crystal & symmetry & method & remark & estimated band gap [eV] \\
\hline
K$_2$NaSr$_6$P$_3$O$_{15}$ & R$\bar{3}$c & ML-GW (G0W0@r²SCAN) & - & 7.29 \\
TaBr4F & P4/nmm & ML-HSE06 hybrid DFT & - & 3.13 \\
As3Se4 & R-3m & ML-HSE06 hybrid DFT & - & 0.00 \\
K6CdP2Te & R-3m & ML-DD-RSH-CAM with spin-orbit coupling & - & 2.42 \\
Ga$_{16}$Al$_{16}$SbAs$_{31}$ & Fmm2 & ML-HSEsol & - & 1.66 \\
Sr$_3$Ir$_2$Ge$_3$ & Cmcm & ML-HSE06 hybrid DFT & - & 0.00 \\
Ca$_2$UO$_2$N$_2$ & I4/mmm & ML-HSE06 hybrid DFT & - & 2.19 \\
Mg$_5$LiS$_8$ & F$\bar{4}$3m & ML-HSE06 hybrid DFT & - & 0.00 \\
Cs$_2$Li$_2$PaS$_4$ & C2/m & ML-HSE06 hybrid DFT & - & 2.34 \\
Sr$_4$SbPO & I4mm & ML-GW (G0W0@r²SCAN) & - & 2.29 \\
CsKHf8Ta4N18 & P21 & ML-HSE06 hybrid DFT & - & 2.68 \\
LiTaTeO$_6$ & P4$_1$22 & ML-HSE06 hybrid DFT & - & 4.33 \\
C$_6$H$_6$ & Pna2$_1$ & ML-DD-RSH-CAM with spin-orbit coupling & - & 6.35 \\
AlB$_3$O$_6$ & P6$_3$/m & ML-HSE06 hybrid DFT & - & 7.65 \\
Re$_2$ScO$_6$ & C2/c & ML-HSE06 hybrid DFT & - & 0.05 \\
C$_6$H$_4$Cl$_2$HgN$_2$ & P2$_1$/c & ML-HSE06 hybrid DFT & - & 3.74 \\
VO(AsO$_4$) & P4/nmm & ML-HSE06 hybrid DFT & - & 3.61 \\
CaLaGaTiO6 & Pc & ML-HSE06 hybrid DFT & - & 5.03 \\
K$_5$Na$_5$Mo$_4$F$_{26}$ & Cmcm & ML-HSE06 hybrid DFT & - & 2.40 \\
Cs2SbH & Cmcm & ML-HSE06 hybrid DFT & - & 1.43 \\
C36H26S4 & P-1 & ML-HSE06 hybrid DFT & - & 1.47 \\
La$_2$Mn$_4$CuN$_3$O$_{13}$ & Cm & ML-HSE06 hybrid DFT & - & 2.17 \\
Cu2ScInO4 & P-3m1 & ML-HSE06 hybrid DFT & - & 2.23 \\
KCoHfO$_4$ & P2/m & ML-HSE06 hybrid DFT & - & 3.99 \\
Ca$_3$Ti$_2$O$_7$ & Cmc2$_1$ & ML-HSE06 hybrid DFT & - & 4.10 \\
Zn$_2$CoF$_6$ & C2/c & ML-HSE06 hybrid DFT & - & 4.53 \\
Ca4NdNb2BiO12 & P21/c & an ML model of an optimally tuned hybrid with spin-orbit coupling & 4f levels left out & 3.86 \\
Na$_4$HfTi$_3$Te$_{13}$ & I4mm & ML-HSE06 hybrid DFT & - & 0.00 \\
Cs$_2$Pb$_3$Br$_8$ & C2/m & ML-HSE06 hybrid DFT & - & 4.01 \\
BaZr3P4 & R-3m & ML-HSE06 hybrid DFT & - & 0.00 \\
Ba$_3$O & Cmme & ML-GW (G0W0@HSE06) & - & 0.36 \\
CaYAgS$_3$ & Cmcm & ML-HSE06 hybrid DFT & - & 2.63 \\